Properties predicted by machine learning for materials that may not exist.

Cs2LiC6N9 (P21/c) was studied in ML-DFT (r2SCAN), where its total infrared intensity equals 6509 km/mol.
Mg8Sb4Pd12Pt (Immm) was studied in ML-DFT (r2SCAN), where its formation energy with spin-orbit coupling equals -0.62 eV/atom.
Within ML-DFT (r2SCAN), TiPd3Zn (C2/c) is found to have a resistivity times mean free path along best axis of 13.5 ×10⁻¹⁶ Ω m².
Within ML-r2SCAN+rVV10, Sr2La10P11S (R3m) is found to have an interband ε2 (1.25 eV) of 3.19.
ordered Ta0.25Nb0.75InO4 (Cm) (at 300 K) was studied in ML-DFT (r2SCAN), where its four phonon percent of heat carrying phonons scattering equals 7.7.
HfBa2Br8 (C2/m) was studied in ML-r2SCAN and r2SCAN+rVV10, where its highest polar longitudinal frequency equals 223 cm-1.
Within ML-hybrid DFT (HSE06), the (01-12) facet of NaTaF6 (R-3) (from the bulk band edges) is found to have an electron affinity of 2.86 eV.
Within ML-r2SCAN+rVV10, BaSn6Bi2 (C2/m) is found to have an elastic constant (C66) of 20.0 GPa.
HfMg2Pd3Ru6 (P-3m1) was studied in ML-DFT (r2SCAN), where its cohesive energy with spin-orbit coupling equals 5.08 eV/atom.
Within ML-DFT (r2SCAN), K2NaGaF6 (R-3m) (at 300 K) is found to have a lattice thermal conductivity of 1.20 W/(m K).
Sn2NiAg (R3m) was studied in ML-r2SCAN+rVV10, where its mean interband ε2 from 800 to 2500 nm equals 36.7.
Within ML-DFT (r2SCAN), MnCo3Ge2 (P63/mmc) is found to have an absorption of a small sphere in water (700 to 1350 nm) of 5.19 μm²/μm³.